# Properties predicted by machine learning for possibly hypothetical materials (not calculations)

ML-r²SCAN gives Y2CrCu10Si (#187) a K0 of 123 GPa.

ML-HSE gives Na5Li5P2S2 (#139) a predicted energy gap of 2.21 eV.